1. C₆H₄AgN₅ (#1): ML-r²SCAN+rVV10 mh* 6 m_0
2. MoTc₄Si₃(303̄2) surface (#189): ML-r2SCAN surface energy γ 2.4 J/m2